Estimates, from a fitted model

For each compound: ML-estimated band gap [eV]; ML-estimated thermal conductivity [W/(m K)]
Sr$_3$YbB$_3$O$_9$: 3.94 3.02
cubic Ag$_6$AsS$_5$F [F-43m]: 1.34 0.285
Cs$_2$B$_2$S$_7$: 3.16 1.10
LiLa(GeO3)2: 5.21 2.55
BeSiAs2: 1.70 63
La$_3$Zn$_{0.9}$Hg$_{0.1}$AlS$_7$: 2.98 0.97
Fe2Te4ClO10.8S1.2: 2.72 1.50
PrSGaO$_2$: 3.21 4.81
Nd3W0.94Mo0.06Br3O6: 3.19 1.27
Zr$_{0.18}$Sn$_{2.82}$N$_4$: 1.80 21.7
PLaS3: 3.07 1.32
AsNO: 3.57 11.8
cubic Ba$_{0.11}$Sr$_{0.89}$TiO$_3$ [Pm-3m]: 3.24 7.3
Ag$_2$InGa$_{0.95}$Cr$_{0.05}$S$_4$: 2.17 0.92
Tl$_4$NiS$_3$: 0.84 0.73
Gd$_{0.86}$Sc$_{3.14}$S$_6$: 1.72 1.80